Within ML-r2SCAN, Sc2(CeN2)3 (C2/m) is found to have a single-crystal elastic constant C12 of 112 GPa.

Within ML-r2SCAN, wurtzite cuprous hydride is found to have a single-crystal elastic constant C12 of 88 GPa.

calcium monoaluminate (#74) was studied in ML-r2SCAN, where its single-crystal elastic constant C12 equals 90 GPa.

CdMg2P2 (#166) was studied in ML-r2SCAN+rVV10, where its single-crystal elastic constant C12 equals 41 GPa.

NaPb2LaSe4 (P2/m) was studied in ML-r2SCAN+rVV10, where its single-crystal elastic constant C12 equals 27 GPa.

Within ML-r2SCAN, In2SiPtS6 (#15) is found to have a single-crystal elastic constant C12 of 26 GPa.

Within ML-r2SCAN, Sc2ZrSO8 (#65) is found to have a single-crystal elastic constant C12 of 35 GPa.

Within ML-r2SCAN, YCu8P2 (#100) is found to have a single-crystal elastic constant C12 of 85 GPa.

Within ML-r2SCAN+rVV10, Ag3Ho3ZrSe8 (#2) is found to have a single-crystal elastic constant C12 of 35 GPa.

Lu2Cr3O12 (#70) was studied in ML-r2SCAN, where its single-crystal elastic constant C12 equals 50 GPa.

Within ML-r2SCAN, Nb3Ir2Ge3 (Cmcm) is found to have a single-crystal elastic constant C12 of 163 GPa.

Within ML-r2SCAN, WPt5Sb (#123) is found to have a single-crystal elastic constant C12 of 193 GPa.

LaYbCu2O4 (P-3m1) was studied in ML-r2SCAN, where its single-crystal elastic constant C12 equals 76 GPa.

CdInGaTe2S2 (#5) was studied in ML-r2SCAN+rVV10, where its single-crystal elastic constant C12 equals 28 GPa.

Within ML-r2SCAN, Mg2SbN3 (#36) is found to have a single-crystal elastic constant C12 of 89 GPa.

Mg3ZnO4 (P1) was studied in ML-r2SCAN, where its single-crystal elastic constant C12 equals 102 GPa.